Predictions of a model fitted to DFT for known or invented materials (not simulated directly):

ML-DFT-r2SCAN run on monoclinic Ga₈Al₇SrS₂₄ (Cc), (0 1 0) facet finished: surface energy γ = 0.40 J m-2
ML-r2SCAN+rVV10 run on K2HgHfS4 (I-42m), (211) surface finished: surface energy γ = 0.47 J m-2
ML-r2SCAN+rVV10 run on rhombohedral RbGe₂SbTe₄ (R3m), (101̄7) facet finished: surface energy γ = 0.33 J m-2
ML-DFT-r2SCAN run on Hf2Pt8Ge (C2/m), (31-1) surface finished: surface energy γ = 1.69 J m-2
ML-r2SCAN+rVV10 run on monoclinic Zn₂CdK₂S₄ (C2/m), (0 0 1) facet finished: surface energy γ = 0.42 J m-2
ML-DFT-r2SCAN run on orthorhombic Al₂ZnTi₃ (Cmmm), (0 1 0) facet finished: surface energy γ = 1.83 J m-2
ML-DFT-r2SCAN run on hexagonal NiSc₂Si₃ (P6/mmm), (101̄1) facet finished: surface energy γ = 1.55 J m-2
ML-DFT-r2SCAN run on BeB16N16 (P3m1), (11-20) surface finished: surface energy γ = 2.96 J m-2